Predictions of a model fitted to DFT for known or invented materials (not first-principles results)

Q: What does ML-r²SCAN give for Ti5InSb2 (I4/mcm)?
A: The universal elastic anisotropy index is 0.255.

Q: What does ML-r²SCAN give for Y2CoPt4Au3 (#115)?
A: The DOS spin polarization at E_F is -14 %.

Q: What does ML-r²SCAN give for RbF (#225)?
A: The net magnetization is 0.000 μB/atom.

Q: What does ML-r²SCAN give for BaW4Ge10 (I4/mmm)?
A: The spectral reflectance R(λ) at 633 nm is 51.1 %.

Task: estimate the ML-r²SCAN result for Sr2RhZrGa (#11).
Answer: T_vis of a 10 nm film 33.2 %

Task: estimate the ML-r²SCAN result for YRu5 (#191).
Answer: elastic stiffness C11 303 GPa

Q: What does ML-HSE06 give for Mg3HfZr2N6 (#2)?
A: The estimated band gap with SOC is 2.07 eV.

Q: What does ML-r²SCAN give for SrZrRhPt (#99)?
A: The elastic stiffness C13 is 64 GPa.